Estimated by a model fitted to DFT

## orthorhombic YF3, As interstitial [+1]
estimated r2SCAN results
migration barrier: 0.98 eV

## monoclinic HfO2, 0 state of Pd_int
ML-estimated HSE06 results
migration barrier: 2.35 eV

## In2O3 (Ia-3), interstitial N atom with charge +5, bixbyite
ML-predicted r2SCAN results
energy barrier for diffusion (excluding formation): 1.62 eV

## 4H-SiC, vacancy-mediated N_C (V_C partner) with charge -2
surrogate r2SCAN results
hopping barrier for long-range diffusion: 3.73 eV

## monoclinic ZrO2, diffusing Na interstitials, q = +1
ML-HSE06 results
energy barrier for diffusion (excluding formation): 2.29 eV

## LiTaO3 (R3c), Ru on interstitial sites in the +3 charge state, rhombohedral
estimated HSE06 results
diffusion barrier: 2.82 eV

## CaF2 (Fm-3m), interstitial Hf atom, q = +2, fluorite-type
ML-r2SCAN results
migration energy: 1.91 eV

## LaAlO3, Co atom at an interstitial site in charge state +3, rhombohedral
ML-estimated r2SCAN results
diffusion barrier: 2.66 eV

## AlN, interstitial Se with charge -2, wurtzite
ML-predicted r2SCAN results
diffusion barrier: 1.53 eV

## ZrSiO4 (I41/amd), migration of interstitial iron, zircon-type, charge +2
surrogate r2SCAN results
rate-limiting migration barrier: 0.49 eV

## Ga2O3 (C2/m), B migration by the interstitial mechanism, β-phase, charge -1
estimated r2SCAN results
migration energy: 1.62 eV

## Sc2O3 (Ia-3), Lu_i with charge +3, bixbyite
surrogate r2SCAN results
migration barrier: 2.12 eV